These calculated values have been blurred a little, so none is exact.

For the ΔE relative to the closest pair (lowest found, q = -1, d = 3.3 Å) for F on O's site next to Li on Ga's site in beta-Ga2O3 (C2/m), the approximate r2SCAN value is 1.39 eV.
Next is N on O's site next to Na on Sn's site in alpha-SnO (P4/nmm), where approximate r2SCAN puts the ΔE relative to the closest pair (lowest found, q = -2, d = 4.41 Å) at -0.36 eV.
As for Nb incorporated on the Sn sublattice adjacent to N incorporated on the O sublattice (NbSn–NO) in rutile tin dioxide (P4_2/mnm, #136), the ΔE relative to the closest pair (lowest found, q = 0, d = 4.83 Å) with approximate r2SCAN comes out at about 0.61 eV.
The ΔE relative to the closest pair (lowest found, q = 0, d = 3.61 Å) for the O vacancy adjacent to Sr incorporated on the Zr sublattice (VO–SrZr) in baddeleyite (zirconium dioxide), according to approximate r2SCAN, is 0.91 eV.
The approximate r2SCAN data give the ΔE relative to the closest pair (lowest found, q = +1, d = 4.51 Å) for Al on Ga's site next to Si on Ga's site in InGaZnO4 (P2/m, an ordered alloy) as 0.23 eV.
The approximate r2SCAN ΔE relative to the closest pair (lowest found, q = 0, d = 4.5 Å) for In incorporated on the Ga sublattice adjacent to Al incorporated on the Ga sublattice (InGa–AlGa) in GaN (gallium nitride) is about -0.1 eV.
Checked the approximate r2SCAN ΔE relative to the closest pair (lowest found, q = -2, d = 4.6 Å) for Sc incorporated on the Hf sublattice adjacent to N incorporated on the O sublattice (ScHf–NO) in monoclinic hafnia and got -0.19 eV.
System: B on Ga's site next to B on Ga's site in zinc-blende GaAs (F-43m); functional: approximate r2SCAN; ΔE relative to the closest pair (lowest found, q = 0, d = 5.67 Å): -0.29 eV.
The short answer is that the approximate r2SCAN ΔE relative to the closest pair (lowest found, q = -2, d = 3.56 Å) for Mg on C's site next to Sn on C's site in C (Fd-3m) is 0.6 eV.
What does approximate r2SCAN give for the ΔE relative to the closest pair (lowest found, q = -4, d = 4.36 Å) of C incorporated on the O sublattice adjacent to Ba incorporated on the Hf sublattice (CO–BaHf) in m-hafnia? about -0.94 eV.
As for Ga on Mg's site next to N on O's site in MgO (Fm-3m), the ΔE relative to the closest pair (lowest found, q = 0, d = 4.7 Å) with approximate r2SCAN comes out at about 0.71 eV.
Approximate r2SCAN puts the ΔE relative to the closest pair (lowest found, q = -2, d = 4.71 Å) for O on As's site next to a vacancy of Al in zinc-blende AlAs (F-43m) at about 1.62 eV.
The value we adopt for the approximate r2SCAN ΔE relative to the closest pair (lowest found, q = -2, d = 4.43 Å) of Ga on Hf's site next to N on O's site in HfZrO4 (Pc, an ordered alloy) is 0.2 eV.
With exchange and correlation described by approximate r2SCAN, the ΔE relative to the closest pair (lowest found, q = 0, d = 4.56 Å) for Ta incorporated on the Zr sublattice adjacent to Sc incorporated on the Zr sublattice (TaZr–ScZr) in m-zirconium dioxide is about 0.38 eV.
Using approximate r2SCAN, we find that the ΔE relative to the closest pair (lowest found, q = +1, d = 4.37 Å) for Zr incorporated on the Al sublattice adjacent to Ga incorporated on the Al sublattice (ZrAl–GaAl) in AlN (aluminum nitride) is -0.05 eV.
